| Formula | Space group | Case | Theory | Remark | Result |
|---|---|---|---|---|---|
| MgAl4SbAs3Te | Cm, No. 8 | - | ML-r2SCAN meta-GGA | - | atomisation energy per atom 3.52 eV/atom |
| CrZn3P4 | P1, No. 1 | - | ML-r²SCAN+rVV10 | - | smallest principal plasma frequency 0.81 eV |
| Ba2Ca3Ti9 | R-3m, No. 166 | - | ML-r2SCAN meta-GGA | - | atomisation energy per atom 3.56 eV/atom |
| RaGeAs2 | I-42d, No. 122 | native arsenic interstitial, under the most favorable growth conditions for the defect | ML-r²SCAN with HSE06 band edges | further charges may be stable | charge-state +1 formation energy (E_F at the VB maximum) 1.41 eV |